| formula | theory | minimum interfacial distance [Å] |
|---|---|---|
| Fm3̄m PbSe(100)/Fm3̄m Rb₂PbCl₆(110) | ML-r2SCAN+rVV10 | 2.91 |
| P4₂/mnm RuO₂(100)/R3̄m PdCoO₂(011̄2) | ML-r2SCAN+rVV10 | 1.90 |
| P6₃/mmc Hf(101̄0)/R3̄m Ba₃V₂O₈(0001) | ML-r2SCAN+rVV10 | 2.09 |
| Pbcn Mo2C(010) on P212121 KAs(001) | ML-r2SCAN+rVV10 | 2.49 |
| Im3̄m Mo(110)/Fm3̄m NaCl(100) | ML-r2SCAN+rVV10 | 2.79 |
| Im3̄m Nb(110)/Pmc2₁ ScAlN₂(110) [wurtzite (10-10)] | ML-r2SCAN+rVV10 | 2.11 |
| Pm3̄m SrZrO₃(110)/Pmc2₁ AlGaN₂(010) [wurtzite (10-10)], fit 3 | ML-r2SCAN+rVV10 | 1.86 |
| Ccce AuSn₄(110)/P6₃/mmc MnSb(101̄0) | ML-r2SCAN+rVV10 | 2.73 |
| Cmcm SrSn(010) on Fm-3m Rb2PbCl6(100) | ML-r2SCAN+rVV10 | 2.74 |
| R3̄m Sb(0001)/P3̄m1 CaMg₂As₂(0001) | ML-r2SCAN+rVV10 | 2.98 |
| Cmm2 V₂MoO₈(010)/Fm3̄m Rb₂Se(110) | ML-r2SCAN+rVV10 | 2.42 |
| R3̄m RbSmO₂(101̄4)/P3̄m1 HfS₂(0001) | ML-r2SCAN+rVV10 | 3.22 |
| I4/mmm MoSi2(001) on P-3m1 TiS2(0001) | ML-r2SCAN+rVV10 | 2.21 |
| Pm3̄m FeCo(110)/F4̄3m TiNiSn(110) | ML-r2SCAN+rVV10 | 2.44 |
| I4/mmm In(101) on I-42d AgAlTe2(110) | ML-r2SCAN+rVV10 | 2.77 |
| P4/mbm KAlF₄(001)/P6₃/mmc MoTe₂(0001) | ML-r2SCAN+rVV10 | 3.50 |